# Values estimated by a neural network for known or invented materials (not first-principles results)

When a-Si0.71Y0.15Ca0.14O1.15N0.42 is calculated with ML-r²SCAN (remark: a learned potential made the glass), the low-frequency dielectric constant is 8.7. We ran ML-HSE on a-TaO1.47N0.69 (remark: a learned potential made the glass) and found that its estimated bandgap energy with band tails included is 3.19 eV. When Ir3Ca (space group P6_3/mmc, No. 194) is calculated with ML-r²SCAN, the unscreened plasma frequency is 3.75 eV. When V at infinite dilution in Ir (space group Fm-3m, No. 225) is calculated with ML-r²SCAN, the enthalpy of solution from the pure element is -2.01 eV.